Within ML-r²SCAN+rVV10, Cu₄ZrSe₄ (I-42m, no. 121) is found to have an estimated E_gap with SO coupling of 1.52 eV.
Within ML-r²SCAN, BeAl₄Se₈ (F-43m, no. 216) is found to have a largest phonon DOS gap of 83 cm-1.
Within ML-HSE, Rb₁₂Y₂Zr₃Se₂S₁₃ (Cmc2₁, no. 36) is found to have an electronic part of the polarisability (αel) of 84 Å³ per formula unit.
BaBi₂S₄ (Fd-3m, no. 227) was studied in ML-r²SCAN + SOC, where its r2SCAN Eg w/ SOC equals 1.30 eV.